To the reader: each result here is what a machine-learned model estimates the named functional would give, not a calculation or measurement. Some random noise has been added.

For the binding energy of a single Zn atom replacing Mo adjacent to an empty Se lattice site in monolayer MoSe2 (remark: all defects neutral), ML-estimated HSE06 yields about 2.6 eV.
Property: interface segregation energy (referenced to the dopant inside the semiconductor, negative if the best interface site attracts it); system: the Be_Si substitutional defect at the junction of Sc5Si3 and Si(111) (remark: an idealized interface); ML-estimated r2SCAN value: -1.78 eV.
With exchange and correlation described by ML-estimated HSE06, the cluster binding energy (isolated neutral vacancy and dopants minus the neutral cluster) for a monovacancy with two Ga and one In substituted in its first shell in germanium is 2.3 eV.
For a system consisting of the nearest-neighbour pair of F on the Si sublattice and the F_i defect in silicon, the ML-estimated HSE06 binding energy (energy released when two neutral defects form a neutral pair) is 2.92 eV.
Evaluating the segregation energy (dopant energy at the best interface site minus that inside the semiconductor) for substitutional Bi at the junction of PdGe and Ge(001) (remark: an idealized interface) with ML-estimated r2SCAN gives -1.3 eV.
For a vacant O site and Be at a site normally held by Ti on neighbouring sites in TiO2 (P42/mnm), we find the ML-estimated HSE06 neutral-pair binding energy (positive when the pair is more stable than its separate neutral parts) to be 4.4 eV.
